Estimates for ideal, clean interfaces

compound & theory & remark & result \\
\hline
trigonal Sb$_2$Te (0001) grown on hexagonal Hf (10-11) & ML-estimated r2SCAN+rVV10 & - & separation work 2.3 J/m^2 \\
hexagonal Ru$_2$B$_3$ (10-12) grown on hexagonal TaS$_2$ (0001) & ML-estimated r2SCAN+rVV10 & - & separation work 1.6 J/m^2 \\
orthorhombic KNbO$_3$ (010) grown on rhombohedral InF$_3$ (01-12) & ML-estimated r2SCAN+rVV10 & - & separation work 1.7 J/m^2 \\
Sr (111)/scheelite-type HfGeO$_4$ (001) interface & ML-estimated r2SCAN+rVV10 & this method failed a lab check: a work of adhesion's change between two substrates & ideal work of separation (W$_{sep}$) 2.3 J/m^2 \\
cubic BaMoO$_3$ (110) grown on cubic ZrC (100) & ML-estimated r2SCAN+rVV10 & - & separation work 1.5 J/m^2 \\
hexagonal TaSi$_2$ (10-11) grown on orthorhombic P (010) & ML-estimated r2SCAN+rVV10 & this method failed a lab check: work of separation & separation work 1.5 J/m^2 \\
Cmcm CaTi2O4(001) on P63mc AlN(10-10) & ML-estimated r2SCAN+rVV10 & this method failed a lab check: work of separation & separation work 3.1 J/m^2 \\
R-3m NiBr2(0001) on R-3m RbLuS2(10-14) & ML-estimated r2SCAN+rVV10 & - & separation work 0.3 J/m^2 \\
monoclinic TaS$_3$ (10-2) grown on tetragonal SnO$_2$ (110) & ML-estimated r2SCAN+rVV10 & this method failed a lab check: work of separation & separation work 0.5 J/m^2 \\
tetragonal AgAuF$_4$ (110) grown on cubic ZnS (110) & ML-estimated r2SCAN+rVV10 & - & separation work 0.6 J/m^2 \\
trigonal Sc$_2$C (0001) grown on cubic Rb$_2$Te (111) & ML-estimated r2SCAN+rVV10 & this method failed a lab check: work of separation & separation work 0.6 J/m^2 \\
orthorhombic AlInN$_2$ (010) [wurtzite (10-10)] grown on zircon-type CaCrO$_4$ (110) & ML-estimated r2SCAN+rVV10 & - & separation work 0.9 J/m^2 \\